Estimates for ideal, clean interfaces

Compound & Functional & Remark & Result \\
\hline
MoB(001)/Ti(10$\bar{1}$0) stack & estimated r2SCAN+rVV10 & - & work per unit area to separate the interface into two free surfaces 4.99 J/m2 \\
Pd$_3$S(111)/Ti$_5$Al$_2$C$_3$(0001) stack & estimated r2SCAN+rVV10 & - & work per unit area to separate the interface into two free surfaces 4.41 J/m2 \\
Nb$_3$Pt(111)/Cr$_5$B$_3$(112) stack & estimated r2SCAN+rVV10 & - & work per unit area to separate the interface into two free surfaces 5.17 J/m2 \\
YB$_4$(100)/ScTe(10$\bar{1}$0) stack & estimated r2SCAN+rVV10 & - & work per unit area to separate the interface into two free surfaces 1.12 J/m2 \\
SrPd$_2$(111)/Ti$_2$GaC(0001) stack & estimated r2SCAN+rVV10 & - & work per unit area to separate the interface into two free surfaces 2.73 J/m2 \\
Al$_3$Sc(111)/ZnF$_2$(100) stack & estimated r2SCAN+rVV10 & this method has passed no lab check, and failed one on pairs that react & reversible work per unit area to separate the interface into two free surfaces 1.17 J/m2 \\
TaNi$_2$(001)/TaON(100) stack & estimated r2SCAN+rVV10 & this method failed a lab check: work of separation & work per unit area to separate the interface into two free surfaces 1.78 J/m2 \\
HfMo$_2$(100)/PtSi(100) stack & estimated r2SCAN+rVV10 & - & work per unit area to separate the interface into two free surfaces 4.85 J/m2 \\
V$_3$Sb(100)/VH$_2$(111) stack & estimated r2SCAN+rVV10 & - & work per unit area to separate the interface into two free surfaces 2.91 J/m2 \\
Sr(111)/Si-terminated Mo$_5$Si$_3$(110) stack & estimated r2SCAN+rVV10 & this method has passed no lab check, and failed one on pairs that react & reversible work per unit area to separate the interface into two free surfaces 1.81 J/m2 \\
CrB(010)/tetragonal YSi$_2$(001) stack & estimated r2SCAN+rVV10 & - & work per unit area to separate the interface into two free surfaces 5.57 J/m2 \\
WB$_2$(0001)/AgCuS(001) stack & estimated r2SCAN+rVV10 & this method failed a lab check: work of separation & work per unit area to separate the interface into two free surfaces 3.53 J/m2 \\
ThTe(110)/Lu(10$\bar{1}$0) stack & estimated r2SCAN+rVV10 & - & work per unit area to separate the interface into two free surfaces 1.95 J/m2 \\
P-3m1 Ag2BaS2(0001) on I4/mmm Bi2O2Se(101) & estimated r2SCAN+rVV10 & - & work per unit area to separate the interface into two free surfaces 0.73 J/m2 \\
Zr(10$\bar{1}$0)/K$_2$Se$_3$(110) stack & estimated r2SCAN+rVV10 & this method failed a lab check: work of separation & work per unit area to separate the interface into two free surfaces 2.72 J/m2 \\
Be(0001)/α-silicon nitride-structured Si$_3$N$_4$(10$\bar{1}$0) stack & estimated r2SCAN+rVV10 & this method failed its lab check & reversible work per unit area to separate the interface into two free surfaces 2.43 J/m2 \\